These calculated values have been blurred a little, so none is exact.

The valence offset (film less substrate) obtained with approximate r2SCAN+rVV10 with HSE06 band edges for the KLuS2(10-14) [R-3m]/TeO3(01-12) [R-3c] interface is 1.5 eV.
Turning to P-3m1 MgI2(0001) on Fm-3m Rb2SnCl6(111), the approximate r2SCAN+rVV10 with HSE06 band edges valence offset (film less substrate) amounts to about 1.07 eV.
With the approximate r2SCAN+rVV10 with HSE06 band edges functional, the valence offset (film less substrate) for the CdTe(110) [F-43m]/V2O5(001) [P2_1/m] interface works out to 2.42 eV.
The valence offset (film less substrate) for the WS2(0001) [P6_3/mmc]/AgInO2(11-20) [R-3m] interface, according to approximate r2SCAN+rVV10 with HSE06 band edges, is about 0.01 eV.
The entry for the AlP(110) [F-43m]/GaAs(110) [F-43m] interface records the approximate r2SCAN+rVV10 with HSE06 band edges valence offset (film less substrate) as -1.7 eV.
In the case of the SrV2O6(100) [Pnma]/HfS2(0001) [P-3m1] interface, the valence offset (film less substrate) from approximate r2SCAN+rVV10 with HSE06 band edges is about -3.5 eV.
The valence offset (film less substrate) for the MgSe(100) [Fm-3m]/ZrOS(110) [P2_13] interface, according to approximate r2SCAN+rVV10 with HSE06 band edges, is 0.73 eV.
The approximate r2SCAN+rVV10 with HSE06 band edges functional places the valence offset (film less substrate) for I41/a BaAu2O4(112) on Pnma Ca3AsN(100) at about -0.74 eV.
In this work, the valence offset (film less substrate) for the Cu2HgSiTe4(001) [I-42m]/AlAs(100) [F-43m] interface at the approximate r2SCAN+rVV10 with HSE06 band edges level is -0.17 eV.
The approximate r2SCAN+rVV10 with HSE06 band edges result for the valence offset (film less substrate) of the KLuS2(10-14) [R-3m]/Pb2ZrTiO6(110) [I4mm] [perovskite (100)] interface is 1.23 eV.
Our approximate r2SCAN+rVV10 with HSE06 band edges estimate of the valence offset (film less substrate) for the BAs(110) [F-43m]/BiInO3(010) [Pna2_1] interface is 1.9 eV.
The table lists the approximate r2SCAN+rVV10 with HSE06 band edges valence offset (film less substrate) for the Bi2O2S(110) [Pnnm]/Cd2GeAs4(100) [Pnma] interface as -0.09 eV.
Evaluating the valence offset (film less substrate) for the RbHoS2(10-14) [R-3m]/InGaZnO4(11-20) [R3m] interface (remark: 4f levels left out) with approximate r2SCAN+rVV10 with HSE06 band edges gives 1.06 eV.
Note that the approximate r2SCAN+rVV10 with HSE06 band edges valence offset (film less substrate) for the CdSnAs2(110) [I-42d]/SiO2(100) [P4_12_12] interface is 3.5 eV.
System: the BaSrTi2O6(100) [I4mm] [perovskite (110)]/Ga2Se3(010) [Cc] interface; functional: approximate r2SCAN+rVV10 with HSE06 band edges; valence offset (film less substrate): about -2.57 eV.
The approximate r2SCAN+rVV10 with HSE06 band edges data give the valence offset (film less substrate) for the BaGeF6(01-12) [R-3m]/AlF3(10-14) [R-3c] interface as 1.40 eV.
The approximate r2SCAN+rVV10 with HSE06 band edges valence offset (film less substrate) for the Au2O3(010) [Fdd2]/La2Zr2O7(110) [Fd-3m] interface is 0.23 eV.
